Crystal, Space group, Functional, Shear modulus [GPa]
Rh2Pt2CrLa3, P4/mmm, ML-r²SCAN, 28.4